Machine-learning estimates, not calculations

When P63/mmc PtSb(10-11) on Fm-3m Ir(100) is calculated with ML-predicted r²SCAN+rVV10, the work of separation per unit area is 3.28 J m-2.

When HgIn(01-12)/Co2Si(100) is calculated with ML-predicted r²SCAN+rVV10, the work of separation per unit area is 2.54 J m-2.

We ran ML-predicted r²SCAN+rVV10 on the Hf(0001)–Si-ended Ti3SiC2(0001) interface (remark: this method has passed no lab check, and failed one on pairs that react) and found that its interface separation energy is 4.42 J m-2.

When PrCd(111)/RuGa2(001) is calculated with ML-predicted r²SCAN+rVV10 (remark: this method failed a lab check: work of separation), the work of separation per unit area is 2.56 J m-2.

When Nb3Te(100)/HgIn(01-12) is calculated with ML-predicted r²SCAN+rVV10, the work of separation per unit area is 2.35 J m-2.

When BaNb4O6(001)/In(101) is calculated with ML-predicted r²SCAN+rVV10, the work of separation per unit area is 0.84 J m-2.

When Ce(001) on Nb2C(01−11) (anti-CdI2 structure) is calculated with ML-predicted r²SCAN+rVV10 (remark: this method has passed no lab check, and failed one on pairs that react), the interface separation energy is 3 J m-2.

We ran ML-predicted r²SCAN+rVV10 on Ti2GaN(0001)/Ni2Ge(001) and found that its work of separation per unit area is 5.01 J m-2.

When TiAl(110)/Li(110) is calculated with ML-predicted r²SCAN+rVV10, the work of separation per unit area is 1.75 J m-2.

When YbSi2(11-20)/Hf2Si(211) is calculated with ML-predicted r²SCAN+rVV10, the work of separation per unit area is 2.66 J m-2.

When Fm-3m Cu(111) on Fd-3m LaNi2(110) is calculated with ML-predicted r²SCAN+rVV10, the work of separation per unit area is 3.01 J m-2.

We ran ML-predicted r²SCAN+rVV10 on P21/m TaSe3(001) on Pnma MoGe2(001) and found that its work of separation per unit area is 1.67 J m-2.

When PrCd(111)/orthorhombic perovskite BaTiO3(100) is calculated with ML-predicted r²SCAN+rVV10 (remark: this method failed a lab check: work of separation), the work of separation per unit area is 2.33 J m-2.

We ran ML-predicted r²SCAN+rVV10 on P-3m1 CaCd2As2(0001) on F-43m GaSb(111)A and found that its work of separation per unit area is 0.67 J m-2.

When Pnma Ru4Si3(010) on Pnna BiTaO4(010) is calculated with ML-predicted r²SCAN+rVV10 (remark: this method failed a lab check: work of separation), the work of separation per unit area is 0.62 J m-2.

When CrO2(110)/HfS2(0001) is calculated with ML-predicted r²SCAN+rVV10 (remark: this method failed a lab check: work of separation), the work of separation per unit area is 0.51 J m-2.